Surrogate-model predictions

Q: What does surrogate DFT-HSE06 give for O on Si's site next to Sb on C's site in 4H-SiC in P63mc?
A: The binding energy (positive if they attract) (Fermi level at mid-gap) is 2.25 eV.

Q: What does ML-predicted DFT-HSE06 give for a S-on-O substitution complexed with a B-on-Ti substitution in rutile (TiO2)?
A: The binding energy (positive if they attract) (B_Ti(-1) + S_O(+2) → B_Ti–S_O(+1)) is 1.44 eV.